Surrogate-model predictions

Formula, Symmetry, Case, Method, Remark, Result
4H-SiC, P63mc, Ga on Si's site next to interstitial Li, estimated HSE06, -, binding energy (positive if they attract) (Ga_Si(-1) + Li_i(+1) → Ga_Si–Li_i(0)) 0.78 eV
HfO2 (hafnium(IV) oxide), Pca2_1, "I_i migration, polar orthorhombic, charge state -1", ML-HSE06, -, migration barrier 1.11 eV
alpha-Al2O3, R-3c, Sc on Al's site next to W on Al's site, surrogate HSE06, shallow levels aren't counted, transition level above valence band (+3/+2) 2.46 eV
beta-gallium sesquioxide, C2/m, calcium-carbon pair (Ca_Ga–C_Ga), ML-HSE06, -, binding energy (positive if they attract) (C_Ga(+1) + Ca_Ga(+1) → C_Ga–Ca_Ga(+2)) 1.15 eV
α-quartz silicon(IV) oxide, -, silicon-carbon pair (Si_i–C_O), ML-HSE06, -, binding energy (positive if they attract) (C_O(-2) + Si_i(0) → C_O–Si_i(-2)) 2.21 eV
wurtzite GaN, P63mc, interstitial Be next to interstitial Be, ML-estimated HSE06, shallow levels aren't counted, transition level above valence band (+2/+1) 3.04 eV
ZrO2 (zirconium(IV) oxide), P2_1/c, "interstitial vanadium diffusion, monoclinic, charge state +2", surrogate r2SCAN, -, migration barrier 2.7 eV
ordered Hf0.5Zr0.5O2, Pc, "lithium-sulfur pair (Li_i–S_O), an ordered alloy", estimated HSE06, -, binding energy (positive if they attract) (S_O(0) + Li_i(-1) → S_O–Li_i(-1)) 0.45 eV
wurtzite aluminium nitride, -, nickel-manganese pair (Ni_Al–Mn_Al), estimated HSE06, shallow levels aren't counted, transition level above valence band (+2/+1) 0.19 eV